Machine-learning estimates, not calculations

ML-r2SCAN+rVV10 run on VSi2(11−21)–Os(0001) interface (remark: this method has passed no lab check, and failed one on pairs that react) finished: work of separation = 4.7 J/m²
ML-r2SCAN+rVV10 run on Ta2O5(110)–Au(111) interface (remark: this method failed a lab check: a work of adhesion's change between two substrates) finished: work of separation = 0.7 J/m²
ML-r2SCAN+rVV10 run on YAg(100) [Pm-3m]/TaB2(10-11) [P6/mmm] interface finished: work of separation = 3.1 J/m²
ML-r2SCAN+rVV10 run on Co2Al9(001) [P21/c]/RbCaF3(110) [Pm-3m] interface (remark: this method failed a lab check: work of separation) finished: work of separation = 0.9 J/m²
ML-r2SCAN+rVV10 run on VN(001)–Au(111) interface (remark: this method has passed no lab check, and failed one on pairs that react) finished: work of separation = 1.5 J/m²
ML-r2SCAN+rVV10 run on BeAl2O4(100)–Pb(111) interface (remark: this method failed a lab check: a work of adhesion's change between two substrates) finished: work of separation = 0.8 J/m²
ML-r2SCAN+rVV10 run on TmTl(111) [Pm-3m]/PtGe2(101) [Pnnm] interface finished: work of separation = 2.5 J/m²
ML-r2SCAN+rVV10 run on PdCoO2(0001) [R-3m]/V(100) [Im-3m] interface finished: work of separation = 5.5 J/m²
ML-r2SCAN+rVV10 run on B2O3(01−11)–Hf(0001) interface (remark: this method failed a lab check: a work of adhesion's change between two substrates) finished: work of separation = 1.2 J/m²
ML-r2SCAN+rVV10 run on NaNO3(0001) [R-3c]/Pr2O3(0001) [P-3m1] interface finished: work of separation = 0.9 J/m²
ML-r2SCAN+rVV10 run on Pa-3 CuS2(100) on Pm-3n Nb3Au(100) finished: work of separation = 3.9 J/m²
ML-r2SCAN+rVV10 run on LiPb(10-11) [R-3m]/Nb2Se(001) [C2/m] interface finished: work of separation = 1.1 J/m²
ML-r2SCAN+rVV10 run on CuMnAs(001) [P4/nmm]/LaRh2(110) [Fd-3m] interface finished: work of separation = 3.2 J/m²
ML-r2SCAN+rVV10 run on TiAl-terminated Ti3AlN(001)–CuPd(110) interface (remark: this method has passed no lab check, and failed one on pairs that react) finished: work of separation = 3.8 J/m²
ML-r2SCAN+rVV10 run on F-43m SiC(110) on Fddd Sc2Se3(001) finished: work of separation = 1 J/m²
ML-r2SCAN+rVV10 run on IrGe4(10-11) [P3121]/In(101) [I4/mmm] interface finished: work of separation = 1.3 J/m²
ML-r2SCAN+rVV10 run on MoSi2(001) [I4/mmm]/CoSi(111) [P213] interface finished: work of separation = 4.3 J/m²
ML-r2SCAN+rVV10 run on AgScSe2(10-14) [P-3m1]/MnSe(100) [Fm-3m] interface finished: work of separation = 0.8 J/m²
ML-r2SCAN+rVV10 run on MoN-terminated MoN(11−20)–Ca(111) interface (remark: this method has passed no lab check, and failed one on pairs that react) finished: work of separation = 2.4 J/m²
ML-r2SCAN+rVV10 run on K(111) [Im-3m]/Co2Si(001) [Pnma] interface finished: work of separation = 1.3 J/m²
ML-r2SCAN+rVV10 run on CoAl(100) [Pm-3m]/Ba2Nb5O9(001) [P4/mmm] interface finished: work of separation = 2.5 J/m²
ML-r2SCAN+rVV10 run on NbP(101) [I41md]/NiSi(111) [Pnma] interface finished: work of separation = 3.7 J/m²
ML-r2SCAN+rVV10 run on Ca(111) [Fm-3m]/LuPd(100) [Pm-3m] interface finished: work of separation = 2.4 J/m²
ML-r2SCAN+rVV10 run on YGe(001) [Cmcm]/Pb(111) [Fm-3m] interface finished: work of separation = 1.2 J/m²
ML-r2SCAN+rVV10 run on Zr3AlN(001) [Cmcm]/LaNi2(111) [Fd-3m] interface finished: work of separation = 2.4 J/m²
ML-r2SCAN+rVV10 run on BeSe(100) [F-43m]/ZrO2(100) [Pca21] interface finished: work of separation = 1.8 J/m²
ML-r2SCAN+rVV10 run on SrSnO3(001)–Cu(111) interface (remark: this method failed a lab check: a work of adhesion's change between two substrates) finished: work of separation = 1.6 J/m²
ML-r2SCAN+rVV10 run on LiGa(110) [Fd-3m]/Te(10-10) [P3121] interface (remark: this method failed a lab check: work of separation) finished: work of separation = 1.2 J/m²
ML-r2SCAN+rVV10 run on CoGe2(110) [Cmce]/FeNi3(110) [Pm-3m] interface finished: work of separation = 3.9 J/m²
ML-r2SCAN+rVV10 run on ZnO(11-20) [P63mc]/Cs2S(001) [Pnma] interface finished: work of separation = 0.6 J/m²
ML-r2SCAN+rVV10 run on LaH2(110) [Fm-3m]/PtSn2(111) [Fm-3m] interface finished: work of separation = 1.4 J/m²
ML-r2SCAN+rVV10 run on TlBr(110) [Pm-3m]/SrHfO3(001) [Pnma] interface finished: work of separation = 1 J/m²